orthorhombic Ba$_{18}$KNaS$_{5}$Te$_{16}$ (Cmc2$_{1}$, orthorhombic), (100) face; ML-DFT (r2SCAN); estimated surface band gap: 1.30 eV
CuTiO3 (P-31m), (10-10) surface; ML-DFT (r2SCAN); estimated surface band gap: 0.81 eV
rhombohedral Cr$_{2}$O$_{14}$P$_{4}$Sr (R3m, rhombohedral), (11$\bar{2}$0) face; ML-r²SCAN+U; estimated surface band gap: 1.62 eV
tetragonal F$_{8}$TaY (P422, tetragonal), (112) face; ML-r²SCAN+rVV10; estimated surface band gap: 5.22 eV
monoclinic Cu$_{2}$HfO$_{4}$ (C2/m, monoclinic), (20$\bar{1}$) face; ML-DFT (r2SCAN); estimated surface band gap: 0.55 eV
monoclinic La$_{3}$O$_{18}$RuSc$_{6}$Sr$_{2}$ (C2/c, monoclinic), (100) face; ML-DFT (r2SCAN); estimated surface band gap: 1.45 eV
Ca3Hf2O7 (I4/mmm), (112) surface; ML-DFT (r2SCAN); estimated surface band gap: 3.57 eV
RbCs2PdF5 (P4/mbm), (110) surface; ML-DFT (r2SCAN); estimated surface band gap: 2.56 eV
monoclinic BiCaCuS$_{3}$ (P2$_{1}$/m, monoclinic), (100) face; ML-r²SCAN+rVV10; estimated surface band gap: 1.16 eV
monoclinic LuO$_{12}$Y$_{7}$ (C2/c, monoclinic), (011) face; ML-DFT (r2SCAN); estimated surface band gap: 3.50 eV
trigonal F$_{6}$MgZn$_{2}$ (P$\bar{3}$1m, trigonal), (10$\bar{1}$0) face; ML-DFT (r2SCAN); estimated surface band gap: 5.18 eV
rhombohedral CdLa$_{3}$NaO$_{6}$ (R$\bar{3}$c, rhombohedral), (0001) face; ML-DFT (r2SCAN); estimated surface band gap: 2.79 eV